# Surrogate-model predictions for possibly hypothetical materials (not calculations)

We ran ML-r²SCAN+rVV10 on double-layer CrPSe$_{4}$ (remark: this method failed a lab check) and found that its work of separation W$_{sep}$ is 0.27 J m-2.

We ran ML-r²SCAN on Zn$_{2}$Pd$_{12}$RhAu in P4/nmm, No. 129 and found that its free-carrier plasma frequency is 4.6 eV.

We ran ML-r²SCAN on the (103) face of CaPdZn in Pnma, No. 62 and found that its γ$_{surf}$ is 0.9 J m-2.

When I-42d CuAlTe2 (110) covered by P21/c PrCuS2 (001) is calculated with ML-r²SCAN+rVV10 with HSE06 band edges (remark: 4f levels left out), the hole barrier from PrCuS$_{2}$ into CuAlTe$_{2}$ is -0.7 eV.

We ran ML-r²SCAN+D3 on non-crystalline Ga$_{19}$Si$_{18}$As$_{26}$Se$_{37}$ (remark: a learned potential made the glass) and found that its estimated E$_{gap}$ (excl. tail states) is 1.8 eV.

When a Hf$_{0.8}$P$_{0.2}$O$_{2.1}$/4H-SiC stack is calculated with ML-r²SCAN with hybrid band edges (remark: a learned potential made the glass; this method failed a lab check), the conduction-band offset ΔE$_{c}$ (barrier for electrons) is 1.5 eV.

We ran ML-HSE on orthorhombic Ca1 N2 Sn1 in Pca21, #29 and found that its high-frequency dielectric constant is 5.3.

We ran ML-r²SCAN+rVV10 with HSE06 band edges on NiO(100) [Fm$\bar{3}$m] on CsO(010) [Immm] and found that its hole barrier from NiO into CsO is -1.0 eV.

When Sr$_{3}$GeO(010) [Pnma] on Cs$_{2}$O(0001) [R$\bar{3}$m] is calculated with ML-r²SCAN+rVV10 with HSE06 band edges, the hole barrier from Sr$_{3}$GeO into Cs$_{2}$O is 1.2 eV.

We ran ML-r²SCAN+rVV10 with HSE06 band edges on As on S's site in AlMoS3 in R-3 (in the growth that favours it most) (remark: further charges may be stable) and found that its ΔH$_{f}$ (E$_{F}$ = E$_{VBM}$ + E$_{g}$/2) is 1.1 eV.

When Al on Zr's site in Mg2ZrO4 in Pbam (in the growth that favours it most) is calculated with ML-r²SCAN with HSE06 band edges (remark: further charges may be stable), the ΔH$_{f}$ (E$_{F}$ = E$_{VBM}$ + E$_{g}$/2) is 0.4 eV.

When non-crystalline Sn$_{0.87}$La$_{0.13}$O$_{0.774}$N$_{0.774}$ is calculated with ML-r²SCAN+rVV10 (remark: a learned potential made the glass), the formation energy is -1.1 eV/atom.

We ran ML-r²SCAN+rVV10 with HSE06 band edges on a MoP(10$\bar{1}$0) [P$\bar{6}$m2] contact to ZnAl$_{2}$S$_{4}$(111) [Fd$\bar{3}$m] (remark: this method failed a lab check) and found that its n-type Schottky barrier is 1.8 eV.

We ran ML-r²SCAN on Mg$_{3}$Al$_{3}$W$_{2}$Cu$_{4}$ in P4mm, No. 99 and found that its estimated energy gap is 0.0 eV.

When the (001) surface of HfCrMnC in P4/nmm is calculated with ML-GGA-PBEsol, the γ$_{surf}$ is 2.4 J m-2.

We ran ML-GGA-PBEsol on CaRh$_{3}$Mg$_{2}$ in P6/mmm, No. 191 and found that its room-temperature resistivity is 21 micro-ohm cm.

We ran ML-HSE06 + SOC on the CdSe/In$_{x}$Al$_{1-x}$As (x = 0.8125) heterojunction, pseudomorphic on GaSb(001) (remark: this method failed a lab check) and found that its hole barrier from CdSe into In$_{0.8125}$Al$_{0.1875}$As is -0.8 eV.

When amorphous Sn80Zn14Ga6 oxide is calculated with ML-r²SCAN (remark: a learned potential made the glass), the DC dielectric constant is 15.

We ran ML-r²SCAN on the (010) face of ErMoC$_{2}$ in Pnma, No. 62 and found that its work function is 3.9 eV.

When non-crystalline Ge$_{28}$Sb$_{38}$Te$_{21}$Se$_{13}$ is calculated with ML-r²SCAN+rVV10 (remark: a learned potential made the glass), the elastic modulus (E) is 30 GPa.

When the (10$\bar{1}$) face of Pb$_{3}$Au$_{2}$S$_{2}$F$_{4}$ in C2/m, No. 12 is calculated with ML-r²SCAN, the ionization potential is 5.0 eV.

We ran ML-r²SCAN+rVV10 on amorphous As28Ge13Sn15Se44 (remark: a learned potential made the glass) and found that its formation energy is -0.1 eV/atom.

We ran ML-GW (G₀W₀@r²SCAN) on ScCrO4 in I41/a and found that its estimated energy gap is 1.2 eV.

We ran ML-HSE on YIn$_{3}$O$_{6}$ in Pcca, No. 54 and found that its estimated energy gap is 3.1 eV.